These calculated values have been blurred a little, so none is exact

A H_i interstitial beside the O vacancy in tetragonal SrTiO3 (I4/mcm) was studied in approximate HSE06 (remark: sensitive to the host's soft mode; the perfect host can distort, which the reference lacks; the atom fills the vacancy), where its binding energy associated with v_O(+2) + H_i(+1) + 2 e⁻ → v_O–H_i(+1) equals 2.02 eV.